{"compound": "In4La3Ni4ScZn4", "space_group": "P-3m1", "method": "ML-r2SCAN meta-GGA", "least unscreened plasma energy over polarisations [eV]": 2.57}
{"compound": "Cl4CoLiTl", "space_group": "I4/m", "method": "ML-r2SCAN+U+rVV10", "predicted band gap with spin-orbit coupling [eV]": 3.27}